V₄Al₂O₁₃ (P-1), temp. 300 K; ML-r2SCAN; isotopically pure lattice thermal conductivity: 3.8 W/(m K)
FeSbO₂F₂ (C2/c), temp. 300 K; ML-r2SCAN+U; isotopically pure lattice thermal conductivity: 6.4 W/(m K)
Na2Ge2P2S5 (P-3m1), at 300 K; ML-r2SCAN; isotopically pure lattice thermal conductivity: 1.97 W/(m K)
ZnHgS₂ (R3m), temp. 300 K; ML-r2SCAN+rVV10; isotopically pure lattice thermal conductivity: 1.68 W/(m K)
RbDyW₂O₈ (Pnna), temp. 300 K; ML-r2SCAN; isotopically pure lattice thermal conductivity: 2.08 W/(m K)
colquiriite-type GaCaLiF₆, temp. 300 K; ML-r2SCAN; isotopically pure lattice thermal conductivity: 3.9 W/(m K)
C₄H₂₁NO₆ (Cc), temp. 300 K; ML-r2SCAN; isotopically pure lattice thermal conductivity: 1.34 W/(m K)
CaB₃O₆H (Pna2₁), temp. 300 K; ML-r2SCAN; isotopically pure lattice thermal conductivity: 3.4 W/(m K)
Ti8AlGa7Co8S24 (P21/m), at 300 K; ML-r2SCAN+rVV10; isotopically pure lattice thermal conductivity: 2.85 W/(m K)
In₄HgP₄S (R3m), temperature: 300; ML-r2SCAN+rVV10; mean lattice thermal conductivity with one isotope of each element at 300 K by the Boltzmann equation in r2SCAN: 4.6 W/(m K)
TaMgLaCaO₆ (P2₁), temperature: 300; ML-r2SCAN; mean lattice thermal conductivity with one isotope of each element at 300 K by the Boltzmann equation in r2SCAN: 3.9 W/(m K)
Au₂MgS₂ (I-42d); ML-r2SCAN+rVV10; mean lattice thermal conductivity with one isotope of each element at 300 K by the Boltzmann equation in r2SCAN: 2.22 W/(m K)
Sr₃P₄ (Fdd2); ML-r2SCAN; mean lattice thermal conductivity with one isotope of each element at 300 K by the Boltzmann equation in r2SCAN: 2.44 W/(m K)
LiCd5As3S (Ibca), temperature: 300; ML-r2SCAN+rVV10; mean lattice thermal conductivity with one isotope of each element at 300 K by the Boltzmann equation in r2SCAN: 0.65 W/(m K)
CrMnFeO₄ (P4₁22), temp. 300 K; ML-r2SCAN+U; isotopically pure lattice thermal conductivity: 17.3 W/(m K)
LiEu₂CO₂I₃ (Fd-3m), temp. 300 K; ML-r2SCAN; isotopically pure lattice thermal conductivity: 0.74 W/(m K)